These calculated values have been blurred a little, so none is exact

monoclinic HfO2, single Lu atom replacing Hf paired with W occupying one Hf site at nearest-neighbour distance / approximate HSE06 / binding energy of the complex formed via Lu_Hf(-1) + W_Hf(+1) → Lu_Hf–W_Hf(0) 0.45 eV